{"formula": "Y3ZrSb4 (yttrium zirconium antimonide)", "sg": "Cmmm, #65", "xc": "ML-r2SCAN+rVV10", "estimated band gap [eV]": 0.00}
{"formula": "CsSnN (cesium tin nitride)", "sg": "P63mc, #186", "xc": "ML-r2SCAN+rVV10", "formation energy [eV per atom]": -0.15}
{"formula": "Ca3V2O8 (calcium vanadium oxide)", "sg": "R-3c, #167", "xc": "ML-r²SCAN", "bulk modulus [GPa]": 95}
{"formula": "amorphous Si43As12Se45", "xc": "ML-r2SCAN+rVV10", "remark": "a learned potential made the glass", "Young's modulus [GPa]": 27.9}
{"formula": "SrB12H12", "sg": "P31c", "xc": "ML-r²SCAN", "static dielectric constant": 4.62}
{"formula": "Pd", "sg": "Fm-3m", "case": "dilute Te solute", "xc": "ML-r²SCAN", "heat of solution from its element [eV]": -0.84}
{"formula": "La0.5Bi0.5Al0.75Sc0.25O3/Ba0.5Pb0.5Zr0.5Sn0.5O3 heterojunction, (001) orientation, at the in-plane lattice constant of La0.5Bi0.5Al0.75Sc0.25O3", "xc": "an ML model of a dielectric-dependent hybrid + spin-orbit coupling", "remark": "this method failed a lab check", "hole barrier from the first layer into the second [eV]": -0.03}
{"formula": "BeCu on H-terminated diamond(110)", "xc": "ML-r²SCAN", "interface energy [J/m²]": 0.92}
{"formula": "amorphous Te88Sb6Se6", "xc": "ML-HSE", "remark": "a learned potential made the glass", "estimated gap without tail states [eV]": 1.09}
{"formula": "Br impurity in HCP Co at T = 500 K", "xc": "ML-r²SCAN", "free energy of segregation to grain boundaries [eV]": -1.13}
{"formula": "In2Cd2Mn3SbTe7", "sg": "R3, #146", "xc": "ML-r²SCAN", "remark": "without LO-TO splitting", "highest zone-center phonon [cm⁻¹]": 188}
{"formula": "amorphous Te89Ga6Sb3Ge2", "xc": "ML-HSE", "remark": "a learned potential made the glass", "estimated gap without tail states [eV]": 1.13}
{"formula": "In3ZnSbTe6", "sg": "I4/mmm, #139", "xc": "ML-r2SCAN+rVV10", "plasma frequency [eV]": 3.67}
{"formula": "SnMn2Hf3Se4O4", "sg": "I-4m2, #119", "xc": "ML-r²SCAN", "bulk modulus [GPa]": 76}
{"formula": "amorphous As54S46", "xc": "ML-r2SCAN+D3", "remark": "a learned potential made the glass", "formation energy [eV/atom]": -0.01}
{"formula": "BaMoO4(101) covered by cubic La(111)", "xc": "ML-r2SCAN+rVV10", "remark": "this method failed a lab check", "work of separation [J/m²]": 1.07}
{"formula": "Sc4Sb2Se3", "sg": "C2, #5", "xc": "ML-r2SCAN+rVV10", "estimated band gap [eV]": 0.00}
{"formula": "Co87Li8P5 glass", "xc": "ML-r²SCAN", "remark": "a learned potential made the glass; the modulus is about 15% above a fully relaxed glass's", "Young's modulus [GPa]": 138}
{"formula": "SrTi0.5Hf0.5O3/AgNbO3 heterojunction, (001) orientation, at the in-plane lattice constant of Sr0.5Pb0.5SnO3", "xc": "an ML model of a dielectric-dependent hybrid + spin-orbit coupling", "remark": "this method failed a lab check", "hole barrier from the first layer into the second [eV]": -0.94}
{"formula": "Sr3GaN3(0001) covered by MnAs(10-10)", "xc": "ML-r2SCAN+rVV10", "remark": "this method failed a lab check", "work of separation [J/m²]": 1.04}
{"formula": "Zr2NbNi2Sn", "sg": "I4/mmm", "xc": "ML-r²SCAN", "formation energy [eV per atom]": -0.38}
{"formula": "CaH2At2", "sg": "C2/m, #12", "case": "(10-1) surface plane", "xc": "ML-r2SCAN+rVV10", "ionization energy [eV]": 6.22}
{"formula": "Al0.25In0.75As/Al0.5625Ga0.4375As0.4375Sb0.5625 heterojunction, (001) orientation, at the in-plane lattice constant of GaSb", "xc": "ML-HSE06 + spin-orbit coupling", "remark": "this method failed a lab check", "hole barrier from the first layer into the second [eV]": -0.29}
{"formula": "Hg2ErKSe3S4", "sg": "Pmm2, #25", "xc": "ML-HSE06+D3", "formation energy [eV per atom]": -0.78}
{"formula": "monolayer MoSSe (Se side down)/Sb(01-12) interface", "xc": "ML-r2SCAN+rVV10", "unrelaxed work of separation [J/m²]": 0.36}
{"formula": "MgLa2SiTe3S", "sg": "Cm, #8", "xc": "ML-r2SCAN+rVV10", "electron effective mass [electron masses]": 0.53}
{"formula": "Y-Sc-Ir-Al compound Y2ScIr4Al3", "sg": "P3m1, #156", "xc": "ML-r²SCAN", "plasma frequency [eV]": 3.52}
{"formula": "amorphous Bi2O3-Nb2O5-TiO2 (molar ratio 48.1:44.2:7.7)", "xc": "ML-r²SCAN", "remark": "a learned potential made the glass", "static dielectric constant": 28.5}
{"formula": "Ba3HoMn2Si6 (barium holmium manganese silicide)", "sg": "I4/mmm, #139", "xc": "ML-GGA-PBEsol", "phonon-limited resistivity at 300 K [μΩ cm]": 143}
{"formula": "MnGa(101) covered by BiI3(0001)", "xc": "ML-r2SCAN+rVV10", "remark": "this method failed a lab check", "work of separation [J/m²]": 0.45}
{"formula": "monolayer Bi2Te3 on ZrSiS", "xc": "ML-r2SCAN+rVV10 with HSE06 band edges", "remark": "this method failed a lab check", "electron barrier [eV]": -0.26}
{"formula": "Sr2SbH", "sg": "P4/nmm, #129", "xc": "ML-HSE", "estimated band gap [eV]": 1.40}